Estimates, from a fitted model

# ML-estimated effective mass of electrons [m₀]; ML-estimated bulk modulus [GPa]; ML-estimated bandgap [eV]; ML-estimated θ_D [kelvin]
Cd1.45Al1.1Hf0.009Sn0.441O4: 0.32 160 3.63 450
Na2MoAs3F21: 16 15 4.20 230
Ga6MgS10: 0.28 50 3.33 310
Sr0.97Pr0.03SnO3: 0.38 160 4.42 500